formula  space group  functional  remark  κ_min [W/mK]
Bi1 Ge1 Se2 Y4  P2/m, monoclinic  ML-r²SCAN+rVV10  probably metallic, and in good metals electrons carry most of the heat  0.636